Estimates, from a fitted model

For each compound: ML-estimated average volume per atom [Å³/atom]; ML-estimated compression modulus [GPa]; ML-estimated shear modulus [GPa]; ML-estimated Young's modulus [GPa]; ML-estimated thermal conductivity [W m⁻¹ K⁻¹]
LiSr2HC3 is 14.53 53 33.4 80 3.0
LuY2IO4 is 17.24 80 38.1 98 3.2
Rb3Na4Si3BF22 is 14.40 24 12.6 30.3 1.2
EuH5Mn4SN2O7 is 11.11 65 28.7 74 2.3
Na3SmC2O7 [P63/m] is 12.56 59 27.0 68 1.4
Rb0.45K2.55Nb3Ge2O13 is 14.36 90 46.9 124 1.5
Ni3Ba2HS6 is 19.69 44 23.9 61 1.5
Ta2La3O6 is 14.90 150 68 177 5.3
ZrAs2Si4Cs2Cl2O6 is 22.2 28 19.7 48.5 1.8
Sm2MnIr5Cl2O13 is 13.80 120 43.3 114 3.1
Zr2GeH7Ir3O2 is 9.97 140 54 138 7.0
Mg0.52Cu0.48O is 9.62 130 85 218 10
NaCsSeO4 is 18.15 27 14.5 36.0 1.1
CsRb2Cl4O2 is 29.6 12 5.1 13.4 0.51
MoAgCsAs2O9 is 15.83 41 22.2 58 1.1
CoBaAgF6 is 14.71 50 18.7 48.1 1.1